These calculated values have been blurred a little, so none is exact.

Estimated migration barrier (in all three dimensions) for migration of the tin interstitial in zinc-blende aluminium arsenide (q=+2) (approximate hybrid DFT (HSE06)): about 1.1 eV.
Question: For migration of the lanthanum interstitial in hexagonal boron nitride (q=+3), what is the migration barrier (within the (0 0 1) plane) in approximate hybrid DFT (HSE06)? Answer: 0.1 eV.
Checked the approximate hybrid DFT (HSE06) migration barrier (along [0 1 0]) for Ta migration by the interstitial mechanism in Al2O3 (C2/m, θ-phase, charge +5) (remark: r2SCAN's barrier changed by +0.77 eV from the smaller supercell to the larger, so it may not be converged in the cell's size; In r2SCAN a form with the displaced host atom further from the guest, or the host further rearranged, lies up to 0.3 eV below the lowest compact form; The r2SCAN search in 240 sites also met a path whose top is at only about 2.1 eV) and got about 2.70 eV.
For Li migration by the interstitial mechanism in YOF (R-3m, rhombohedral, charge +1) (remark: The lowest form's or the saddle's largest moves, in the smaller cell and then in HSE06, add up to over 0.8 Å, so HSE06's value is less sure), the migration barrier (within the (0 0 1) plane) at the approximate hybrid DFT (HSE06) level of theory is 2.7 eV.
Checked the approximate hybrid DFT (HSE06) migration barrier (along [0 1 0]) for migration of the nickel interstitial in orthorhombic yttrium trifluoride (q=0) and got about 0.9 eV.
Using approximate DFT (r2SCAN), we find that the migration barrier (within the (0 0 1) plane) for He migration by the interstitial mechanism in WSe2 (P63/mmc, bulk 2H, charge 0) is 0.98 eV.
In the case of Pd migration by the interstitial mechanism in SnO2 (P42/mnm, rutile, charge +2), the migration barrier (along [0 0 1]) from approximate DFT (r2SCAN) is 1.44 eV.
Note that the approximate DFT (r2SCAN) migration barrier (within the (0 0 1) plane) for Zn migration by the interstitial mechanism in YOF (R-3m, rhombohedral, charge 0) is about 1.02 eV.
Modelling migration of the carbon interstitial in β-gallia (q=+4) with approximate DFT (r2SCAN), one finds that the migration barrier (along [0 1 0]) is 1.0 eV.
The migration barrier (in all three dimensions) obtained with approximate hybrid DFT (HSE06) for arsenic-vacancy-assisted migration of arsenic-site phosphorus in zinc-blende boron monoarsenide (q=+1) (remark: r2SCAN's barrier changed by +0.53 eV from the smaller supercell to the larger, so it may not be converged in the cell's size; The final single points moved r2SCAN's barrier by -0.16 eV, so it depends on the k-points, or on which electronic state a run finds; In r2SCAN the search met a form with two or more host atoms on other elements' sites, 4.3 eV under the path's top; In r2SCAN a state with 2 unpaired electrons is lower at the lowest form or the saddle, and no path was calculated in it) is 5.03 eV.
For Fe migration by the interstitial mechanism in Y2O3 (Ia-3, bixbyite, charge +3, unpaired electrons: 5), the migration barrier (in all three dimensions) at the approximate DFT (r2SCAN) level of theory is about 1.69 eV.
For the migration barrier (in all three dimensions) of migration of the nitrogen interstitial in rock-salt tantalum monocarbide, approximate DFT (r2SCAN) yields about 0.6 eV.
Approximate DFT (r2SCAN) migration barrier (within the (0 0 1) plane) for migration of the hydrogen interstitial in hexagonal boron nitride (q=-1): about 0.18 eV.
For phosphorus-vacancy-assisted migration of phosphorus-site selenium in zinc-blende indium(III) phosphide (q=0), the migration barrier (in all three dimensions) at the approximate DFT (r2SCAN) level of theory is about 1.77 eV.
Checked the approximate hybrid DFT (HSE06) migration barrier (along [0 0 1]) for migration of the gold interstitial in zircon-type hafnium orthosilicate (q=-1) and got about 0.17 eV.
